Surrogate-model predictions

We ran estimated HSE06 on a complex of substitutional beryllium on the aluminum sublattice and a V_Al vacancy in θ-Al2O3 and found that its energy gain upon Be_Al(+1) + v_Al(+1) → Be_Al–v_Al(+2) is 0.2 eV.